Machine-learning estimates, not calculations

According to surrogate r2SCAN+rVV10, R-3c LaCuO3(11-20) on Pm-3m HfIr3(110) has a separation work of 4.11 J/m2.